Estimates, from a fitted model

compound | ML-estimated shear modulus [GPa]
Ir0.9Os0.1 | 221
Hg3Sb2 | 11.1
niobium oxide Nb2O | 105
B0.99C0.01 | 199
zirconium ruthenium sulfide Zr2RuS6 | 28.5
Yb2CuSb2F18 | 17.1
molybdenum palladium oxide MoPd2O4 | 35.6
Mg0.91Mn0.09H2O2 | 35.3
Gd-Mn-Ga-Fe compound GdMn5.98Ga6Fe0.02 | 65
Ba-Sr compound Ba0.99Sr0.01 | 5.4
EuCdC2O6 | 34.0
Ti-Zn-Fe compound Ti2ZnFe7 | 75
Re-Al compound ReAl2 | 119
CuGaHg2Se4 | 21.0
Ga9Zr2 | 54
chromium nitride Cr4N | 115
rubidium barium fluoride RbBaF3 | 17.4
LaGePt5 [R-3] | 60
TaC0.497Si0.497 | 126
sodium potassium fluoride Na0.8K0.2F | 26.3
nickel tin sulfide Ni2SnS4 [Pnma, no. 62] | 35.6
calcium tin arsenide Ca3Sn8As14 | 28.6
SVFe | 87
manganese copper silicide MnCu2Si | 48.0